Calculated results with some random noise added

* 2H-WSe₂, Ta_W–P_Se pair: approximate DFT-HSE06 binding energy for P_Se⁰ + Ta_W⁻¹ + h⁺ -> (P_Se-Ta_W)⁰ (positive = bound) -0.26 eV
* rhombohedral LiTaO₃, Ag diffusing interstitially, q = +1: approximate DFT-r2SCAN 3D migration barrier 1.9 eV
* β-Si₃N₄ [P6₃/m, No. 176], Va_N–Si_N pair: approximate DFT-HSE06 binding energy for EF at midgap (positive = bound) 2.06 eV
* monoclinic ZrO₂ [P2₁/c, No. 14], Ti_Zr–Si_Zr pair: approximate DFT-HSE06 (0/−1) thermodynamic transition level above the valence band edge 3.86 eV
* α-quartz SiO2 [P3221], B on Si's site next to Mg on Si's site: approximate DFT-HSE06 (remark: the host may rearrange around Mg_Si(0)) binding energy for neutral defects (positive = bound) 2.63 eV
* HfZrO₄ [Pc, No. 7], N_O–La_Zr pair, atomically ordered alloy: approximate DFT-HSE06 binding energy for La_Zr⁻¹ + N_O⁺³ -> (La_Zr-N_O)⁺² (positive = bound) 0.89 eV
* ZnO, diffusion of the In_Zn-Va_Zn complex, q = -1: approximate DFT-HSE06 ΔEm for migration in the (0 0 1) plane 1.57 eV
* Si, Hᵢ–Fᵢ pair: approximate DFT-HSE06 binding energy for neutral defects (positive = bound) 1.81 eV
* monoclinic HfO₂ [P2₁/c, No. 14], Ti_Hf center: approximate DFT-HSE06 (0/−1) thermodynamic transition level above the valence band edge 3.89 eV
* Ga2O3 [C2/m], La migration by the interstitial mechanism, β-phase, charge +3: approximate DFT-r2SCAN (remark: r2SCAN's barrier changed by +0.32 eV from the smaller supercell to the larger, so it may not be converged in the cell's size; In r2SCAN a form with the displaced host atom further from the guest, or the host further rearranged, lies up to 0.8 eV below the lowest compact form; The r2SCAN search in 90 sites also met a path whose top is at only about 1.1 eV) migration barrier along [0 1 0] 1.63 eV
* corundum Al₂O₃, diffusion of the Ge_Al-Va_Al complex, q = -2: approximate DFT-r2SCAN ΔEm for migration in the (0 0 1) plane 2.47 eV
* MgO, F_O center: approximate DFT-HSE06 (remark: at or just beyond a band edge in HSE06) (+1/−1) thermodynamic transition level above the valence band edge 6.3 eV
* AlN, Zr_Al–Sc_Al pair: approximate DFT-HSE06 binding energy for Sc_Al⁰ + Zr_Al⁰ -> (Sc_Al-Zr_Al)⁰ (positive = bound) 0.34 eV
* α-CaF₂, O_F–O_F pair: approximate DFT-HSE06 binding energy for neutral defects (positive = bound) 1.91 eV
* Mo, diffusion of the In_Mo-Va_Mo complex: approximate DFT-r2SCAN 3D migration barrier 1.56 eV
* orthorhombic Si₂N₂O, Fe diffusing interstitially, q = +2, unpaired electrons: 4: approximate DFT-r2SCAN migration barrier along [0 0 1] 0.95 eV
* cubic Y₂O₃ [Ia3̄, No. 206], Oᵢ–Oᵢ pair: approximate DFT-HSE06 (0/−2) thermodynamic transition level above the valence band edge 1.96 eV
* bulk 2H-MoS₂, Cr diffusing interstitially, q = +1, unpaired electrons: 5: approximate DFT-r2SCAN ΔEm for migration in the (0 0 1) plane 0.75 eV
* bixbyite Sc₂O₃, vanadium diffusing interstitially, q = +2, unpaired electrons: 3: approximate DFT-HSE06 3D migration barrier 2.96 eV
* HfSiO₄ [I4₁/amd, No. 141], Va_Hf–P_Si pair: approximate DFT-HSE06 (remark: P_Si–v_Hf can rearrange into a lower defect) (−1/−3) thermodynamic transition level above the valence band edge 1.79 eV
* alpha-SnO [P4/nmm], Y on Sn's site next to interstitial H: approximate DFT-HSE06 binding energy for Y_Sn⁺¹ + Hᵢ⁺¹ + 2 e⁻ -> (Y_Sn-Hᵢ)⁰ (positive = bound) 1.56 eV
* wurtzite GaN [P63mc], B on Ga's site next to C on N's site: approximate DFT-HSE06 binding energy for B_Ga⁰ + C_N⁰ -> (B_Ga-C_N)⁰ (positive = bound) 0.65 eV
* diamond (C), Va_C–O_C pair: approximate DFT-HSE06 binding energy for neutral defects (positive = bound) 5.5 eV
* ordered zincblende InGaAs₂, Li diffusing interstitially, q = +1: approximate DFT-r2SCAN ΔEm for migration in the (0 0 1) plane 0.3 eV
* Cu₂O [Pn3̄m, No. 224], Zn_Cu center: approximate DFT-HSE06 (0/−1) thermodynamic transition level above the valence band edge 2.04 eV
* 4H-SiC [P63mc], Al on Si's site next to Ge on Si's site: approximate DFT-HSE06 binding energy for Al_Si⁰ + Ge_Si⁰ -> (Al_Si-Ge_Si)⁰ (positive = bound) 0.31 eV
* anatase TiO₂, Ga diffusing interstitially, q = +3: approximate DFT-r2SCAN 3D migration barrier 0.44 eV
* GaSb, Ga_Sb–Ga_Sb pair: approximate DFT-HSE06 (−2/−3) thermodynamic transition level above the valence band edge 0.53 eV
* zinc-blende SiGe [F-43m], Sb on Si's site next to interstitial F, an ordered alloy: approximate DFT-HSE06 (remark: F_i(+1) can rearrange into a lower defect; F_i can rearrange into a lower defect) binding energy for EF at the VBM (positive = bound) -0.14 eV
* rutile GeO₂ [P4₂/mnm, No. 136], F_O–As_Ge pair: approximate DFT-HSE06 binding energy for As_Ge⁺¹ + F_O⁺¹ -> (As_Ge-F_O)⁺² (positive = bound) -0.53 eV